Surrogate-model predictions

estimated HSE06 hybrid DFT run on monoclinic HfO2 in P21/c, La on Hf's site next to a vacancy of Hf finished: complex binding energy (neutral pair from neutral constituents, positive = bound) = 1.35 eV